ML estimates for known or invented materials (not simulated directly).

When β-Ga2O3/β-Al0.25Ga1.75O3 on β-AlGaO3(−201) is calculated with an ML model of a dielectric-dependent hybrid + SOC (remark: this method failed a lab check), the valence band offset of the first layer with respect to the second layer is 0.03 eV.
We ran an ML model of a dielectric-dependent hybrid + SOC on PbTi₀.₅Sn₀.₅O₃/BaSnO₃, pseudomorphic on GdScO₃(001) (remark: this method failed a lab check) and found that its valence band offset of the first layer with respect to the second layer is 1.41 eV.
When BaTi₀.₂₅Hf₀.₇₅O₃/Sr₀.₅Pb₀.₅Hf₀.₅Ti₀.₅O₃, pseudomorphic on KNbO₃(001) is calculated with an ML model of a dielectric-dependent hybrid + SOC (remark: this method failed a lab check), the valence band offset of the first layer with respect to the second layer is -1.14 eV.
When β-Al₀.₅In₀.₂₅Ga₁.₂₅O₃/β-In₀.₂₅Al₀.₇₅GaO₃, pseudomorphic on β-Al₀.₂₅Ga₁.₇₅O₃(010) is calculated with an ML model of a dielectric-dependent hybrid + SOC (remark: this method failed a lab check), the valence band offset of the first layer with respect to the second layer is 0.08 eV.
We ran an ML model of a dielectric-dependent hybrid + SOC on PbHfO3/KTaO3 on SrTiO3(001) (remark: this method failed a lab check) and found that its valence band offset of the first layer with respect to the second layer is 1.10 eV.
When Ca₀.₅Sr₀.₅HfO₃/PbSnO₃, pseudomorphic on AgTaO₃(001) is calculated with an ML model of a dielectric-dependent hybrid + SOC (remark: this method failed a lab check), the valence band offset of the first layer with respect to the second layer is -0.91 eV.
We ran an ML model of a dielectric-dependent hybrid + SOC on β-Al1.5Ga0.5O3/β-Al1.25In0.25Ga0.5O3 on β-Ga2O3(001) (remark: this method failed a lab check) and found that its valence band offset of the first layer with respect to the second layer is -0.07 eV.
When LaScO3/SrSnO3 on AgTa0.25Nb0.75O3(001) is calculated with an ML model of a dielectric-dependent hybrid + SOC (remark: this method failed a lab check), the valence band offset of the first layer with respect to the second layer is 0.81 eV.
We ran an ML model of a dielectric-dependent hybrid + SOC on PbZrO₃/KNbO₃, pseudomorphic on Ba₀.₅Pb₀.₅TiO₃(001) (remark: this method failed a lab check) and found that its valence band offset of the first layer with respect to the second layer is 0.84 eV.
When β-Al0.25Ga1.75O3/β-Al0.75In0.5Ga0.75O3 on β-Al0.75Ga1.25O3(010) is calculated with an ML model of a dielectric-dependent hybrid + SOC (remark: this method failed a lab check), the valence band offset of the first layer with respect to the second layer is -0.07 eV.
We ran an ML model of a dielectric-dependent hybrid + SOC on LaGa0.5Sc0.5O3/BiAl0.25Sc0.75O3 on YScO3(001) (remark: this method failed a lab check) and found that its valence band offset of the first layer with respect to the second layer is -1.04 eV.
When SrSnO3/Ba0.5Ca0.5SnO3 on SrSnO3(001) is calculated with an ML model of a dielectric-dependent hybrid + SOC (remark: this method failed a lab check), the valence band offset of the first layer with respect to the second layer is 0.02 eV.
We ran an ML model of a dielectric-dependent hybrid + SOC on Na₀.₅K₀.₅NbO₃/KNb₀.₇₅Ta₀.₂₅O₃, pseudomorphic on AgTaO₃(001) (remark: this method failed a lab check) and found that its valence band offset of the first layer with respect to the second layer is 0.07 eV.
We ran an ML model of a dielectric-dependent hybrid + SOC on β-Al0.25In0.25Ga1.5O3/β-AlGaO3 on β-Al1.25In0.5Ga0.25O3(010) (remark: this method failed a lab check) and found that its valence band offset of the first layer with respect to the second layer is 0.01 eV.
We ran an ML model of a dielectric-dependent hybrid + SOC on PbTi₀.₇₅Hf₀.₂₅O₃/PbTiO₃, pseudomorphic on KNbO₃(001) (remark: this method failed a lab check) and found that its valence band offset of the first layer with respect to the second layer is -0.14 eV.
We ran an ML model of a dielectric-dependent hybrid + SOC on YScO₃/NaNbO₃, pseudomorphic on AgNbO₃(001) (remark: this method failed a lab check) and found that its valence band offset of the first layer with respect to the second layer is 0.03 eV.
When Sr0.5Ca0.5TiO3/LaGaO3 on CaTiO3(001) is calculated with an ML model of a dielectric-dependent hybrid + SOC (remark: this method failed a lab check), the valence band offset of the first layer with respect to the second layer is 0.26 eV.
We ran an ML model of a dielectric-dependent hybrid + SOC on β-Al0.5Ga1.5O3/β-Al1.5In0.5O3 on β-In0.25Ga1.75O3(001) (remark: this method failed a lab check) and found that its valence band offset of the first layer with respect to the second layer is 0.35 eV.
We ran an ML model of a dielectric-dependent hybrid + SOC on KTaO₃/SrHf₀.₂₅Zr₀.₇₅O₃, pseudomorphic on AgNbO₃(001) (remark: this method failed a lab check) and found that its valence band offset of the first layer with respect to the second layer is 0.15 eV.
We ran an ML model of a dielectric-dependent hybrid + SOC on β-Al1.5Ga0.5O3/β-AlIn0.5Ga0.5O3 on β-Ga2O3(−201) (remark: this method failed a lab check) and found that its valence band offset of the first layer with respect to the second layer is -0.60 eV.
When Bi₀.₅La₀.₅ScO₃/SrHf₀.₂₅Zr₀.₇₅O₃, pseudomorphic on Ba₀.₅Sr₀.₅Hf₀.₂₅Sn₀.₇₅O₃(001) is calculated with an ML model of a dielectric-dependent hybrid + SOC (remark: this method failed a lab check), the valence band offset of the first layer with respect to the second layer is 1.16 eV.
We ran an ML model of a dielectric-dependent hybrid + SOC on Ba₀.₅Sr₀.₅Hf₀.₂₅Sn₀.₇₅O₃/AgNbO₃, pseudomorphic on SrSnO₃(001) (remark: this method failed a lab check) and found that its valence band offset of the first layer with respect to the second layer is -1.33 eV.
When Bi₀.₅La₀.₅LuO₃/NaSbO₃, pseudomorphic on GdScO₃(001) is calculated with an ML model of a dielectric-dependent hybrid + SOC (remark: this method failed a lab check), the valence band offset of the first layer with respect to the second layer is 1.73 eV.
We ran an ML model of a dielectric-dependent hybrid + SOC on β-Ga₂O₃/β-AlGaO₃, pseudomorphic on β-Al₁.₂₅In₀.₅Ga₀.₂₅O₃(010) (remark: this method failed a lab check) and found that its valence band offset of the first layer with respect to the second layer is 0.01 eV.